Estimates from a network trained on simulations for possibly hypothetical materials (not first-principles results)

When Ca6Bi2AsP in P21/c is calculated with ML-r2SCAN + SOC, the r2SCAN gap with SOC is 1.01 eV.

We ran ML-r2SCAN + SOC on ordered Mg0.5Zn0.5Se in I-42d and found that its r2SCAN gap with SOC is 2.51 eV.